Crystal, Space group, Functional, Bulk modulus [GPa]
Al1 N1 Nd2 O3, "I4mm, #107", ML-r2SCAN meta-GGA, 189